Estimated by a model fitted to DFT

With ML-estimated HSE06, we obtain for substitutional As on the In sublattice paired with interstitial K in ZB InP a reaction energy gain for As_In(+1) + K_i(+1) → As_In–K_i(+2) of -0.12 eV.

Calculations on F on O's site next to interstitial Cr in baddeleyite (ZrO2) with surrogate HSE06 (remark: shallow levels aren't counted) yield a 0/-1 level, VBM-referenced of 4.92 eV.

Calculations on the nearest-neighbour configuration of the As_N substitutional defect and the Ni_Ga substitutional defect in wurtzite GaN with ML-HSE06 yield a binding energy (positive if they attract) (As_N(0) + Ni_Ga(-1) → As_N–Ni_Ga(-1)) of 0.41 eV.

With surrogate HSE06, we obtain for N occupying one O site as a nearest neighbour of B on the Y sublattice in cubic Y2O3 (space group Ia-3) a Fermi-level-dependent binding energy at mid-gap of 0.66 eV.

Calculations on bromine in place of one oxygen atom next to an extra, interstitial oxygen atom in α-Al2O3 with ML-HSE06 yield a binding energy (positive if they attract) (Br_O(+1) + O_i(0) → Br_O–O_i(+1)) of 0.38 eV.

With ML-estimated HSE06, we obtain for substitutional Cl on the N site with one C atom in place of a host N atom as its nearest neighbour in wurtzite AlN (space group P63mc) a binding energy (positive if they attract) (C_N(-1) + Cl_N(0) → C_N–Cl_N(-1)) of 0.32 eV.

Calculations on a C atom at an interstitial site beside substitutional Ga on the O sublattice in sinoite (Si2N2O) with ML-predicted HSE06 yield an energy released by the reaction Ga_O(+2) + C_i(+1) → Ga_O–C_i(+3) of 1.02 eV.

With estimated r2SCAN, we obtain for Te on Ta moving with a neighbouring V_Ta in TaN (space group P-6m2) (WC-type) a long-range migration barrier of 3.76 eV.

With ML-HSE06, we obtain for an extra Be atom between lattice sites next to a single Cu interstitial in monoclinic HfO2 (space group P21/c) (remark: shallow levels aren't counted) a ε(+3/+1) above the valence band maximum of 3.97 eV.

Calculations on the Be_Ga-La_Ga complex in InGaZnO4 (space group P2/m) (an ordered alloy) with ML-HSE06 (remark: shallow levels aren't counted) yield an energy of the +1/0 transition above the valence band top of 0.68 eV.

Calculations on Lu hopping via vacancies in SnO2 (space group P42/mnm) (rutile, on Sn's site, paired with a vacancy of Sn, charge -5) with estimated HSE06 yield a long-range migration barrier of 3.02 eV.

Calculations on a complex of gold replacing a silicon atom and rhenium in place of one silicon atom in 4H-SiC (space group P63mc) with ML-HSE06 (remark: shallow levels aren't counted) yield a +1/0 level below the conduction band minimum of 2.07 eV.

With ML-r2SCAN, we obtain for mobile interstitial Ag, q = +2 in Ga2O3 (space group C2/m) (β-phase) an energy barrier for diffusion (excluding formation) of 0.45 eV.

With ML-HSE06, we obtain for the Ta_Ti substitutional defect and a single Be atom replacing Ti on neighbouring sites in rutile (TiO2) (remark: shallow levels aren't counted) a E(-1/-2) − E_VBM of 3.23 eV.

With estimated HSE06, we obtain for the Cr interstitial as a nearest neighbour of the Cl_i defect in zinc-blende GaAs (remark: shallow levels aren't counted) a (+1/0) level measured from the valence band maximum of 0.66 eV.

Calculations on the +2 state of Zr on interstitial sites in YF3 (orthorhombic) with ML-estimated r2SCAN yield a diffusion barrier of 1.71 eV.